Surrogate-model predictions

We ran ML-estimated HSE06 on the Sc(Hf)-Si(O) associate in orthorhombic HfO2 in Pca21, No. 29 and found that its association energy ((Sc(Hf)–Si(O))[5+] from Sc(Hf)[1−] + Si(O)[6+], positive if bound) is 1.77 eV.